ML-DFT-r2SCAN gives amorphous aluminum silicon oxynitride (Si/(Al+Si) = 0.32, N/(N+O) = 0.12) (remark: a learned potential made the glass) an energy of formation per atom of -2.79 eV/atom. ML-r2SCAN+D3 gives amorphous Ga10Si15S50Se25 (remark: a learned potential made the glass) an energy of formation per atom of -0.37 eV/atom. ML-DFT-r2SCAN predicts that amorphous silicon magnesium yttrium aluminum oxynitride (Mg/(Si+Mg+Y+Al) = 0.25, Y/(Si+Mg+Y+Al) = 0.22, Al/(Si+Mg+Y+Al) = 0.11, N/(N+O) = 0.2) (remark: a learned potential made the glass) has an energy of formation per atom of -2.75 eV/atom. ML-r2SCAN+D3 gives a-Si0.51S0.39Ga0.1 (remark: a learned potential made the glass) an energy of formation per atom of -0.37 eV/atom. ML-DFT-r2SCAN predicts that amorphous silicon aluminum oxynitride (Al/(Si+Al) = 0.25, N/(N+O) = 0.22) (remark: a learned potential made the glass) has an energy of formation per atom of -2.47 eV/atom. ML-DFT-r2SCAN gives amorphous Ti52Si35Sr13 oxide (remark: a learned potential made the glass) an energy of formation per atom of -3.04 eV/atom. ML-DFT-r2SCAN gives amorphous silicon yttrium magnesium oxynitride (Y/(Si+Y+Mg) = 0.41, Mg/(Si+Y+Mg) = 0.06, N/(N+O) = 0.12) (remark: a learned potential made the glass) an energy of formation per atom of -3.06 eV/atom. ML-DFT-r2SCAN predicts that amorphous Sc42Al33Si25 oxide (remark: a learned potential made the glass) has an energy of formation per atom of -3.29 eV/atom. ML-DFT-r2SCAN predicts that a-Ti0.49Y0.44Si0.07O1.78 (remark: a learned potential made the glass) has an energy of formation per atom of -3.27 eV/atom. ML-r2SCAN+D3 predicts that a-S0.65Te0.21Si0.14 (remark: a learned potential made the glass) has an energy of formation per atom of -0.20 eV/atom. ML-DFT-r2SCAN predicts that amorphous Y56Si24Al20 oxide (remark: a learned potential made the glass) has an energy of formation per atom of -3.46 eV/atom. ML-r2SCAN+D3 gives amorphous Ge19Sb35Si4Te31S11 (remark: a learned potential made the glass) an energy of formation per atom of 0.00 eV/atom. ML-r2SCAN+D3 gives amorphous Te28Ga40S32 (remark: a learned potential made the glass) an energy of formation per atom of -0.48 eV/atom. ML-r2SCAN+D3 predicts that amorphous Si10Ge16Sb7S67 (remark: a learned potential made the glass) has an energy of formation per atom of -0.36 eV/atom. ML-r2SCAN+D3 gives a-Te0.39S0.38Sn0.18Ga0.05 (remark: a learned potential made the glass) an energy of formation per atom of -0.16 eV/atom. ML-DFT-r2SCAN predicts that amorphous Si60La36Ti4 oxynitride with 34% N (remark: a learned potential made the glass) has an energy of formation per atom of -2.57 eV/atom. ML-r2SCAN+D3 predicts that a-Te0.64Sb0.36 (remark: a learned potential made the glass) has an energy of formation per atom of 0.00 eV/atom. ML-r2SCAN+D3 predicts that a-Se0.5Ge0.39As0.11 (remark: a learned potential made the glass) has an energy of formation per atom of -0.11 eV/atom. ML-DFT-r2SCAN predicts that amorphous lanthanum silicon magnesium oxynitride (Si/(La+Si+Mg) = 0.36, Mg/(La+Si+Mg) = 0.27, N/(N+O) = 0.21) (remark: a learned potential made the glass) has an energy of formation per atom of -2.82 eV/atom. ML-r2SCAN+D3 gives amorphous Si23Se77 (remark: a learned potential made the glass) an energy of formation per atom of -0.25 eV/atom. ML-r2SCAN+D3 gives amorphous Ge26Sb7Se67 (remark: a learned potential made the glass) an energy of formation per atom of -0.17 eV/atom. ML-DFT-r2SCAN gives amorphous Al53La40Si7 oxide (remark: a learned potential made the glass) an energy of formation per atom of -3.37 eV/atom. ML-DFT-r2SCAN gives amorphous silicon lanthanum oxynitride (La/(Si+La) = 0.14, N/(N+O) = 0.16) (remark: a learned potential made the glass) an energy of formation per atom of -2.67 eV/atom. ML-r2SCAN+D3 predicts that a-Se0.55Sb0.37S0.08 (remark: a learned potential made the glass) has an energy of formation per atom of -0.18 eV/atom.